Rb2NaSbSe4 (I-42m) by ML-DFT-HSE06 -> predicted energy band gap 2.51 eV
Zr₂NiP (No. 11), Ni_Zr + Zr_Ni antisite pair, charge: 0 by ML-DFT-r2SCAN -> energy cost of swapping two nearby atoms 4.61 eV
Be₂GeAs₆Se₃S₄ (No. 119) by ML-DFT-r2SCAN -> modulus of rigidity (G) 18.6 GPa
amorphous Ti0.8Nb0.2O2.1 on monolayer WSe2 by ML-r2SCAN with hybrid band edges (remark: a learned potential made the glass; this method failed a lab check) -> conduction-band offset ΔEc (barrier for electrons) -0.39 eV
Ti4NbC3Th2 (Immm) by ML-DFT-r2SCAN -> E_f -0.48 eV per atom
Rb2Ra(SeO4)2 (R-3m) by ML-DFT-r2SCAN -> electron band mass 0.50 m₀
Ce₆Sc₃TiN₉(001) slab (No. 11) by ML-DFT-r2SCAN -> electron work function 2.40 eV
Ca₀.₅Sr₀.₅SnO₃/Pb₀.₅Ca₀.₅ZrO₃ heterostructure, coherently strained to (001)-oriented LSAT by an ML model of a dielectric-dependent hybrid + SOC (remark: this method failed a lab check) -> barrier height for holes going from Sr₀.₅Ca₀.₅SnO₃ to Ca₀.₅Pb₀.₅ZrO₃ -1.94 eV
Ca₃Yb₃Mn₃Ge₁₁ (No. 6) by ML-DFT-r2SCAN -> Drude plasma energy ħΩ_p 1.71 eV
ScAu4As3 (R-3m) by ML-DFT-r2SCAN -> Drude plasma energy ħΩ_p 3.69 eV
lanthana (La₂O₃) (No. 70), (010)-oriented surface by an ML model of the study of adsorption in HSE06+D4 (starting from r2SCAN's structures) -> oxygen adsorption energy E_ads at the HSE06-D4 level 1.89 eV
amorphous Ta64Si21Zr15 oxide by ML-r2SCAN+rVV10 (remark: a learned potential made the glass) -> formation energy -3.09 eV per atom
CaTe (100) (Fm3̄m) grown on CdCN₂ (011̄2) (R3̄m) by ML-r2SCAN+rVV10 (remark: this method failed a lab check) -> ideal work of separation 0.52 J/m^2
DyIrSn(103) slab (No. 62) by ML-DFT-r2SCAN -> surface energy 1.30 J/m^2
CsGdSnGePt₄ (No. 59) by ML-DFT-r2SCAN -> modulus of rigidity (G) 19.7 GPa
InAs/In₀.₀₆₂₅Al₀.₅Ga₀.₄₃₇₅Sb heterostructure, coherently strained to (001)-oriented InAs by ML-HSE06 + SOC (remark: this method failed a lab check) -> barrier height for electrons going from InAs to In₀.₀₆₂₅Al₀.₅Ga₀.₄₃₇₅Sb 1.33 eV
CrMn₆P₄ (No. 38) by ML-DFT-r2SCAN -> bulk resistivity at room temperature 113 μΩ·cm
HfPt₄Zn₃(103) slab (No. 139) by ML-DFT-r2SCAN -> surface energy 1.80 J/m^2
amorphous Si₀.₅₈La₀.₂₄Y₀.₁₈O₁.₇₉ by ML-r2SCAN+rVV10 (remark: a learned potential made the glass) -> formation energy -3.36 eV per atom
amorphous Al₀.₃₆Hf₀.₃₄Zr₀.₃OxNy (N/(N+O) = 0.38) by ML-r2SCAN+rVV10 (remark: a learned potential made the glass) -> elastic modulus 158 GPa
Ni₄Ga₃Si(123̄2) slab (No. 146) by ML-DFT-r2SCAN -> surface energy 1.61 J/m^2
amorphous Y₀.₆₃Zr₀.₁₅Hf₀.₁₂Al₀.₁O₁.₆₃₅ by ML-DFT-r2SCAN (remark: a learned potential made the glass) -> εs 18.8
Sc4InSe6 (Cmcm), neutral Sc vacancy, Sc-rich by ML-DFT-r2SCAN -> energy of formation 1.88 eV
amorphous HfO₂ covered by crystalline NbTaN₂ by ML-DFT-r2SCAN (remark: a learned potential made the glass) -> rigid work of separation 1.46 J/m^2